Within ML-HSE06 hybrid DFT, KNaHfSe3 [Cmcm] is found to have an estimated band gap including spin-orbit coupling of 2.1 eV. CuTa4Ni [P4/mmm] was studied in ML-r2SCAN meta-GGA, where its estimated band gap including spin-orbit coupling equals 0.0 eV. ScPd2La2K [P-3m1] was studied in ML-r2SCAN meta-GGA, where its estimated band gap including spin-orbit coupling equals 0.0 eV. Ga2AlS4 [P-3m1] was studied in ML-HSE06 hybrid DFT, where its estimated band gap including spin-orbit coupling equals 2.4 eV. Y2ThPt2Ge3 [Cm] was studied in ML-r2SCAN meta-GGA, where its estimated band gap including spin-orbit coupling equals 0.0 eV. Within ML-r2SCAN+U, Zn2CoTeO6 [C2/c] is found to have an estimated band gap including spin-orbit coupling of 1.5 eV. KGdS2 [R-3m] was studied in ML-GW (G0W0@r2SCAN), where its estimated band gap including spin-orbit coupling equals 3.8 eV. Within ML-HSE06 hybrid DFT, Ba6HfO8 [I4/mmm] is found to have an estimated band gap including spin-orbit coupling of 3.5 eV.